MoNb on amorphous SiO2
functional: ML-r2SCAN
remark: a learned potential made the glass; this method failed a lab check
effective work function: 3.93 eV

Cu3NbTeSe3 in R3m, #160
functional: ML-r²SCAN+rVV10
hole mass: 0.66 m_e

La7Sc8GeO24 in P-1, #2
functional: ML-r2SCAN
shear modulus: 79 GPa

ZrNi2Si2 on GaAs(110)
functional: ML-r2SCAN
interface energy: 1.14 J/m²

β-In0.25Ga1.75O3/β-AlIn0.25Ga0.75O3 on β-Al1.5In0.25Ga0.25O3(001)
functional: an ML model of a dielectric-dependent hybrid + SOC
remark: this method failed a lab check
hole barrier from the first layer into the second: 0.17 eV

amorphous Si83Ta13Al4 oxynitride with 34% N
functional: ML-HSE06
remark: a learned potential made the glass
estimated gap with tail states: 3.45 eV

Mn20Co59 in I-4
functional: ML-r2SCAN
plasma frequency: 3.47 eV

amorphous Ga22.8Al11.6Zn7O58.6
functional: ML-r2SCAN
remark: a learned potential made the glass
static dielectric constant: 10.6

Sr9Be3Al2Te14S in I-42m, #121, temperature: 300
functional: ML-r²SCAN+rVV10
mean lattice thermal conductivity with one isotope of each element at 300 K by the Boltzmann equation in r2SCAN: 0.74 W/(m K)

Ba3P2Se8 in P21/c, #14, La incorporated on the Ba sublattice, in the growth regime where the defect forms most readily
functional: ML-r²SCAN+rVV10 with HSE06 band edges
remark: further charges may be stable
formation energy with Fermi level in mid gap: 0.82 eV

Sr3V6CrO21 in Cm
functional: ML-r²SCANh
estimated band gap: 3.10 eV

amorphous Si73Al14P13 oxide
functional: ML-r2SCAN
remark: a learned potential made the glass
static dielectric constant: 4.09

rhombohedral KYS2(10-14) deposited on rhombohedral aluminum fluoride (01-12)
functional: ML-r²SCAN+rVV10 with HSE06 band edges
valence offset (film less substrate): 6.21 eV

Ti3Rh5/gallium nitride (0001) Schottky junction
functional: ML-r2SCAN
interface energy: 1.68 J/m²

AgScO3 in Cmmm
functional: ML-HSE06
estimated band gap: 1.24 eV

SrFeBAs2O8(OH)2 in C2/c, #15
functional: ML-r²SCAN+U and HSE06
electronic permittivity: 3.11

yttrium monosulfide/c-BN(001) Schottky junction
functional: ML-r²SCAN with HSE06 band edges
remark: this method failed a lab check
electron barrier: 3.21 eV

single-layer tungsten diselenide/iron(110) interface
functional: ML-r²SCAN+rVV10 with HSE06 band edges
remark: this method failed a lab check
electron barrier: 0.79 eV

face-centered cubic aluminum(110) on top of silica(001) (P41212)
functional: ML-r²SCAN+rVV10 with HSE06 band edges
remark: this method failed a lab check
electron barrier: 2.86 eV

Hf3Sc3Ti4AlGa12Mo6 in I4/mmm
functional: ML-r2SCAN
estimated band gap: 0.00 eV

lanthanum aluminate (10−10)/potassium(110) interface
functional: ML-r²SCAN+rVV10 with HSE06 band edges
electron barrier: 0.60 eV

Ti3Ta/a-SiO2 gate stack
functional: ML-r2SCAN
remark: a learned potential made the glass
unrelaxed work of separation: 3.40 J/m²

tetragonal CdZnTe2(001) [zincblende (100)] deposited on orthorhombic Si2CN4(100)
functional: ML-r²SCAN+rVV10 with HSE06 band edges
valence offset (film less substrate): 1.83 eV

β-Al1.25In0.25Ga0.5O3/β-(Al0.125Ga0.875)2O3 heterojunction (substrate: β-Al0.5Ga1.5O3(001))
functional: an ML model of a dielectric-dependent hybrid + SOC
remark: this method failed a lab check
hole barrier from the first layer into the second: -0.19 eV